Surrogate-model predictions

At the ML-estimated DFT (r2SCAN) level, C migration by the vacancy mechanism in HfO2 (P21/c) (monoclinic, on Hf's site, paired with a vacancy of Hf, charge -4) shows a migration barrier of 4.05 eV.

According to ML-DFT (r2SCAN), vacancy-assisted diffusion of substitutional F on O sites in anatase TiO2 (q=+3) has a migration barrier of 1.25 eV.

At the ML-hybrid DFT (HSE06) level, vacancy-assisted diffusion of substitutional Te on O sites in bixbyite Sc2O3 (q=+2) shows a migration barrier of 2.9 eV.

According to surrogate DFT (r2SCAN), vacancy-assisted diffusion of substitutional W on Ga sites in zinc-blende GaSb (q=+1) has a migration barrier of 1.9 eV.

At the estimated DFT (r2SCAN) level, interstitial P diffusion in θ-Al2O3 (q=+3) shows a migration barrier of 1.92 eV.

According to ML-predicted DFT (r2SCAN), vacancy-assisted diffusion of substitutional Cr on N sites in rock-salt ZrN has a migration barrier of 3.69 eV.

According to ML-DFT (r2SCAN), interstitial As diffusion in rhombohedral YOF (q=+1) has a migration barrier of 1.38 eV.

According to surrogate DFT (r2SCAN), interstitial Ar diffusion in ordered crystalline ZnGaInO4 (q=0) has a migration barrier of 1.03 eV.

At the ML-DFT (r2SCAN) level, interstitial Ni diffusion in bulk 2H-MoS2 (q=+1) shows a migration barrier of 0.75 eV.

At the ML-predicted hybrid DFT (HSE06) level, interstitial Re diffusion in bulk 2H-WSe2 (q=-1) shows a migration barrier of 1.63 eV.

At the surrogate DFT (r2SCAN) level, interstitial S diffusion in fluorite-type CaF2 (q=+2) shows a migration barrier of 1.2 eV.

At the estimated hybrid DFT (HSE06) level, interstitial Cr diffusion in bixbyite In2O3 (q=+4) shows a migration barrier of 1.44 eV.